{"formula": "Zn₃GaBi₂", "sg": "C2/m", "xc": "ML-r²SCAN+rVV10", "estimated energy gap [eV]": 0.0}
{"formula": "KZnGa₂P₃", "sg": "Ama2", "xc": "ML-r²SCAN", "estimated energy gap [eV]": 0.8}